Learned estimates of DFT results for possibly hypothetical materials:

compound  symmetry  functional  remark  result
InGaAs (In content 12.5%)/Al₀.₁₂₅Ga₀.₈₇₅As₀.₂₅P₀.₇₅ on GaP(001)  -  ML-HSE06+SOC  this method failed a lab check  valence band offset Ev(In₀.₁₂₅Ga₀.₈₇₅As) − Ev(Al₀.₁₂₅Ga₀.₈₇₅As₀.₂₅P₀.₇₅) 0.65 eV
Ge2Ir4S9O3  P-3m1  ML-DFT-r2SCAN  -  formation energy from the elements -0.64 eV/atom
(112̄3) CaY₂MgAu₄ surface  R3̄m, rhombohedral  ML-DFT-r2SCAN  -  surface energy γ 0.95 J/m2
YAu in contact with Ga₂AsP(110)  -  ML-r2SCAN with HSE06 band edges  this method failed a lab check  n-type Schottky barrier height 0.90 eV